Co2O2(CN2) (space group C2/m) by ML-HSE => estimated bandgap energy 2.7 eV
intermetallic Pd₁₃Pt₅ (space group C2/m), (112̄) surface by ML-RPBE => energy of sulfur adsorption with the revised Perdew–Burke–Ernzerhof (RPBE) functional -1.6 eV
P₂Se₆Sr₅Te₂ (space group P1̄) by ML-HSE => estimated bandgap energy 1.8 eV
amorphous Hf84C16 oxynitride with 50% N by ML-r2SCAN+rVV10 (remark: a learned potential made the glass) => mass density (ρ) 9.4 g/cm^3